Estimates from a network trained on simulations (not simulated directly).

Task: estimate the ML-r2SCAN meta-GGA result for amorphous Hf61Al24Ti15 oxide (remark: a learned potential made the glass).
Answer: static dielectric constant ε_0 18

Q: What does ML-r2SCAN meta-GGA give for amorphous In65Si20Al15 oxide (remark: a learned potential made the glass)?
A: The static dielectric constant ε_0 is 12.

Task: estimate the ML-r2SCAN meta-GGA result for (Ta2O5)0.51(La2O3)0.4(Nb2O5)0.09 glass (remark: a learned potential made the glass).
Answer: static dielectric constant ε_0 21

Task: estimate the ML-r2SCAN meta-GGA result for amorphous Ga92Sn8 oxide (remark: a learned potential made the glass).
Answer: static dielectric constant ε_0 12

Task: estimate the ML-r2SCAN meta-GGA result for (Ga2O3)0.319(ZnO)0.519(In2O3)0.163 glass (remark: a learned potential made the glass).
Answer: static dielectric constant ε_0 13

Task: estimate the ML-r2SCAN meta-GGA result for (B2O3)0.46(SiO2)0.54 glass (remark: a learned potential made the glass).
Answer: static dielectric constant ε_0 3.6

Task: estimate the ML-r2SCAN meta-GGA result for amorphous Al55Hf34Mg11 oxide (remark: a learned potential made the glass).
Answer: static dielectric constant ε_0 12

Task: estimate the ML-r2SCAN meta-GGA result for (Nb2O5)0.91(Al2O3)0.09 glass (remark: a learned potential made the glass).
Answer: static dielectric constant ε_0 21

Q: What does ML-r2SCAN meta-GGA give for amorphous Sr79Y15Co6 oxynitride with 45% N (remark: a learned potential made the glass)?
A: The static dielectric constant ε_0 is 16.

Task: estimate the ML-r2SCAN meta-GGA result for amorphous Zr45Al35Y20 oxide (remark: a learned potential made the glass).
Answer: static dielectric constant ε_0 18

Q: What does ML-r2SCAN meta-GGA give for (SiO2)0.802(La2O3)0.126(Li2O)0.072 glass (remark: a learned potential made the glass)?
A: The static dielectric constant ε_0 is 8.

Q: What does ML-r2SCAN meta-GGA give for amorphous Si0.71Ba0.29O1.29N0.28 (remark: a learned potential made the glass)?
A: The static dielectric constant ε_0 is 9.

Q: What does ML-r2SCAN meta-GGA give for (ZnO)0.576(SnO2)0.377(Al2O3)0.047 glass (remark: a learned potential made the glass)?
A: The static dielectric constant ε_0 is 14.

Task: estimate the ML-r2SCAN meta-GGA result for Al49Ge45Si6 glass (remark: a learned potential made the glass).
Answer: static dielectric constant ε_0 17

Task: estimate the ML-r2SCAN meta-GGA result for Nb24Hf18As28Se30 glass (remark: a learned potential made the glass).
Answer: static dielectric constant ε_0 19

Q: What does ML-r2SCAN meta-GGA give for (Al2O3)0.94(Ta2O5)0.06 glass (remark: a learned potential made the glass)?
A: The static dielectric constant ε_0 is 9.

Task: estimate the ML-r2SCAN meta-GGA result for (TiO2)0.649(Ta2O5)0.25(Bi2O3)0.101 glass (remark: a learned potential made the glass).
Answer: static dielectric constant ε_0 26

Task: estimate the ML-r2SCAN meta-GGA result for (HfO2)0.8(ZrO2)0.147(Ta2O5)0.053 glass (remark: a learned potential made the glass).
Answer: static dielectric constant ε_0 20

Q: What does ML-r2SCAN meta-GGA give for (SnO2)0.742(La2O3)0.164(Al2O3)0.094 glass (remark: a learned potential made the glass)?
A: The static dielectric constant ε_0 is 16.

Q: What does ML-r2SCAN meta-GGA give for amorphous C50Al50 oxynitride with 22% N (remark: a learned potential made the glass)?
A: The static dielectric constant ε_0 is 8.

Q: What does ML-r2SCAN meta-GGA give for Ga26Si5Se69 glass (remark: a learned potential made the glass)?
A: The static dielectric constant ε_0 is 10.

Task: estimate the ML-r2SCAN meta-GGA result for (Al2O3)0.312(Y2O3)0.288(HfO2)0.32(TiO2)0.08 glass (remark: a learned potential made the glass).
Answer: static dielectric constant ε_0 15

Task: estimate the ML-r2SCAN meta-GGA result for (Ta2O5)0.439(HfO2)0.317(SiO2)0.245 glass (remark: a learned potential made the glass).
Answer: static dielectric constant ε_0 14

Task: estimate the ML-r2SCAN meta-GGA result for amorphous Sb25Ga11Se64 (remark: a learned potential made the glass).
Answer: static dielectric constant ε_0 23

Task: estimate the ML-r2SCAN meta-GGA result for (ZrO2)0.717(GeO2)0.196(Y2O3)0.087 glass (remark: a learned potential made the glass).
Answer: static dielectric constant ε_0 20

Task: estimate the ML-r2SCAN meta-GGA result for B0.62Mg0.38O0.827N0.322 glass (remark: a learned potential made the glass).
Answer: static dielectric constant ε_0 6.9

Q: What does ML-r2SCAN meta-GGA give for (Al2O3)0.5(La2O3)0.5 glass (remark: a learned potential made the glass)?
A: The static dielectric constant ε_0 is 17.

Q: What does ML-r2SCAN meta-GGA give for amorphous Ta12Se88 (remark: a learned potential made the glass)?
A: The static dielectric constant ε_0 is 11.

Task: estimate the ML-r2SCAN meta-GGA result for (SiO2)0.72(MgO)0.21(GeO2)0.07 glass (remark: a learned potential made the glass).
Answer: static dielectric constant ε_0 5.1

Q: What does ML-r2SCAN meta-GGA give for amorphous Zr91Hf9 oxynitride with 29% N (remark: a learned potential made the glass)?
A: The static dielectric constant ε_0 is 28.

Q: What does ML-r2SCAN meta-GGA give for (Y2O3)0.487(Nb2O5)0.193(WO3)0.319 glass (remark: a learned potential made the glass)?
A: The static dielectric constant ε_0 is 19.

Task: estimate the ML-r2SCAN meta-GGA result for Hf13Ge29S58 glass (remark: a learned potential made the glass).
Answer: static dielectric constant ε_0 12